Calculated results with some random noise added

We ran approximate HSE06 on a Zr atom occupying a Ga site beside a Ca_Ga substitution in beta-Ga2O3 (C2/m) and found that its binding energy for Ca_Ga(0) + Zr_Ga(+1) → Ca_Ga–Zr_Ga(+1) is 0.48 eV. We ran approximate HSE06 on strontium at a hafnium site next to titanium substituting for hafnium in monoclinic HfO2 (remark: the host may rearrange around Sr_Hf–Ti_Hf(0); the host may rearrange around Sr_Hf(0)) and found that its binding energy (positive if they attract) (between neutral defects) is 0.52 eV. When one Si atom in place of a host As atom as a nearest neighbour of Si substituting for Ga in zinc-blende GaAs is calculated with approximate HSE06, the reaction energy gain for Si_As(-1) + Si_Ga(+1) → Si_As–Si_Ga(0) is 0.47 eV. We ran approximate HSE06 on Ge at a site normally held by Zr next to Al occupying one Zr site in m-ZrO2 (remark: the host may rearrange around Al_Zr–Ge_Zr(+1)) and found that its fixed-charge binding energy (q = +1) is 0.5 eV. We ran approximate HSE06 on a nearest-neighbor pair of substitutional Zn on the Ga sublattice and a Ca atom occupying a Ga site in hexagonal GaN (remark: the host may rearrange around Ca_Ga–Zn_Ga(+1)) and found that its defect-pair binding energy for Ca_Ga(+1) + Zn_Ga(0) → Ca_Ga–Zn_Ga(+1) is 0.34 eV. We ran approximate HSE06 on the 1NN complex of the F_O substitutional defect with Ti substituting for Hf in hafnon, HfSiO4 and found that its binding energy of the pair in charge state -1 is 1.35 eV. When Ga in place of one Si atom beside Al replacing a Si atom in α-quartz SiO2 (P3221) is calculated with approximate HSE06 (remark: the host may rearrange around Al_Si–Ga_Si(+1)), the pair binding energy at total charge +1 is 1 eV. We ran approximate HSE06 on a vacancy left by a missing O atom next to Zn substituting for In in bixbyite In2O3 and found that its charge-conserving binding energy for Zn_In(-1) + v_O(+2) → Zn_In–v_O(+1) is 1.09 eV. We ran approximate HSE06 on Ti on Si's site next to interstitial O in 4H-SiC (P63mc) and found that its E_B (neutral) is 1.23 eV. We ran approximate HSE06 on a C_N substitution paired with Ge replacing a Si atom in β-Si3N4 and found that its binding energy of the 0 complex is 0.24 eV. When Bi in place of one Ge atom paired with Bi in place of one Ge atom in diamond-cubic Ge is calculated with approximate HSE06, the pair binding energy (Bi_Ge(+1) + Bi_Ge(+1) + 2 e⁻ → Bi_Ge–Bi_Ge(0)) is 0.62 eV. When a missing La atom beside F replacing an O atom in rhombohedral perovskite LaAlO3 is calculated with approximate HSE06, the binding energy (positive if they attract) (between neutral defects) is 5.07 eV. When gallium replacing a hafnium atom beside an aluminum atom occupying a hafnium site in HfZrO4 (Pc) (an ordered alloy) is calculated with approximate HSE06 (remark: some electrons of Al_Hf–Ga_Hf(-4) may be the host's own; Al_Hf–Ga_Hf(-4) may not be converged; some electrons of Ga_Hf(-3) may be the host's own; the host may rearrange around Ga_Hf(-3)), the binding energy at E_F = the conduction band's bottom is 0.33 eV. When the first-neighbour pair formed by one F atom in an interstitial position and one F atom in an interstitial position in zinc-blende SiGe (F-43m) (an ordered alloy) is calculated with approximate HSE06 (remark: F_i–F_i(0) can rearrange into a lower defect; F_i(+1) can rearrange into a lower defect; F_i can rearrange into a lower defect), the fixed-charge binding energy for F_i(-1) + F_i(+1) → F_i–F_i(0) is 1.16 eV. We ran approximate HSE06 on substitutional Si on the B sublattice paired with a H interstitial in BN (F-43m) and found that its binding energy at E_F = the valence band's top is -0.45 eV. We ran approximate HSE06 on Sb on the Sn site next to a missing O atom in rutile SnO2 and found that its binding energy associated with Sb_Sn(+1) + v_O(+2) → Sb_Sn–v_O(+3) is -0.78 eV.